Calculated results with some random noise added

With approximate HSE06, we obtain for a complex of Ba occupying one Hf site and W at a site normally held by Hf at nearest-neighbour separation in monoclinic HfO2 [P21/c] a binding energy with the Fermi level at mid-gap of 0.85 eV.